Surrogate-model predictions

We ran estimated HSE06 on In on Ge's site next to Mo on Ge's site in quartz-type GeO2 and found that its association energy for In_Ge(-1) + Mo_Ge(+1) → In_Ge–Mo_Ge(0) is 0.98 eV.